Formula & Symmetry & Case & Functional & Remark & Result \\
\hline
glassy Al$_{0.57}$Si$_{0.26}$Hf$_{0.17}$O$_{1.715}$ & - & - & ML-r²SCAN+rVV10 & a learned potential made the glass & density 4.16 g/cm³ \\
Bi$_8$PtSi$_7$O$_{28}$ & P1 & - & ML-HSE06 & - & electronic permittivity 4.06 \\
glassy Si$_{0.56}$Mg$_{0.23}$Y$_{0.13}$Sc$_{0.08}$O$_{1.665}$ & - & - & ML-r2SCAN & a learned potential made the glass & formation energy -3.10 eV/atom \\
Zn$_6$Cu$_8$Ni$_6$Pd$_3$Pt$_9$ (101) & Pm & - & ML-PBEsol & - & work function 4.94 eV \\
Mg2CdSe3 & C2/c & - & ML-r²SCAN+rVV10 & - & formation energy -1.18 eV per atom \\
C7H8O2S2 & P21/c & - & ML-r2SCAN & without LO-TO splitting & highest zone-center phonon 3232 cm⁻¹ \\
NaDyNiWO$_6$ & P2$_1$ & - & ML-HSE06 & - & electronic permittivity 4.25 \\
Tm$_4$Sc$_2$Zn$_3$B$_{18}$ & P2/m & - & ML-r2SCAN & - & plasma frequency 3.63 eV \\
LiIn2GaAs2Se2 & P-4m2 & (114) surface & an ML model of the study of adsorption in HSE06+D4 (starting from r²SCAN+rVV10's structures) & - & adsorption energy of CO by HSE06+D4 -0.43 eV \\
β-Al1.5In0.5O3/β-Al1.25In0.25Ga0.5O3 on β-Ga2O3(−201) & - & - & an ML model of a dielectric-dependent hybrid with spin–orbit coupling & this method failed a lab check & electron barrier from the first layer into the second -0.24 eV \\
BeCdGe$_2$Sb$_4$ (114) & I$\bar{4}$2m & - & ML-r²SCAN+rVV10 & - & surface energy 0.70 J/m² \\
iridium monoboride & P6$_3$/mmc & - & ML-r²SCAN, from the Fermi surface & - & mean plasma frequency 5.18 eV \\
glassy Sn$_{0.13}$Te$_{0.87}$ & - & - & ML-r²SCAN+rVV10 & a learned potential made the glass & density 5.92 g/cm³ \\
Sc$_5$Fe$_{10}$Ag$_3$Au$_2$ & I$\bar{4}$ & neutral Sc monovacancy (V$_\text{Sc}$), scandium-rich environment & ML-PBEsol & - & formation energy 2.76 eV \\
Ag(100) [Fm$\bar{3}$m] contact on MgO$_2$H$_2$(0001) [P$\bar{3}$m1] & - & - & ML-r²SCAN+rVV10 with HSE06 band edges & this method failed a lab check & electron barrier 4.53 eV \\
HgCd2SeS2 & Imm2 & - & ML-r²SCAN and r²SCAN+rVV10 & - & electronic permittivity 7.18 \\
Ca$_{24}$Zr$_3$RuO$_{31}$Se & P4mm & - & ML-r²SCAN, quasi-harmonic to first order & - & mean linear thermal expansion at 300 K by r2SCAN 10.8 10⁻⁶/K \\
Ti(0001) [P6$_3$/mmc] covered by TbHg(100) [Pm$\bar{3}$m] & - & - & ML-r²SCAN+rVV10 & this method failed a lab check & work of separation 3.06 J/m² \\
Hf$_6$IrGa$_2$ & Cmcm & - & ML-r2SCAN & - & predicted band gap 0.00 eV \\
melt-quenched amorphous Ta$_{0.67}$Ni$_{0.2}$Al$_{0.13}$ & - & - & ML-r2SCAN & a learned potential made the glass; the modulus is about 15% above a fully relaxed glass's & Young's modulus 148 GPa \\
Fr$_4$CoSbCl$_{12}$ & P4/mmm & - & ML-HSE06 & - & predicted band gap 1.75 eV \\
ZrMg$_3$ & Pm$\bar{3}$m & - & ML-r2SCAN & - & predicted band gap 0.00 eV \\
Tc$_4$N & P2/m & - & ML-r2SCAN & - & predicted band gap 0.00 eV \\
BaCrMoF$_9$ & Cc & - & ML-r²SCAN+U & - & electron effective mass 16.8 electron masses \\